Estimated by a model fitted to DFT

Within ML-estimated HSE06, a single Ag atom replacing Si as a nearest neighbour of an interstitial Cr atom in 4H-SiC in P63mc is found to have a binding energy of the +1 complex of 2.16 eV.